According to ML-r²SCAN, a dilute Ag solute in Ta (Im-3m) has a heat of solution from its element of 1.00 eV. According to ML-r2SCAN+rVV10, a dilute Y dopant in Sb (R3̄m, rhombohedral) has a heat of solution from its element of -1.10 eV.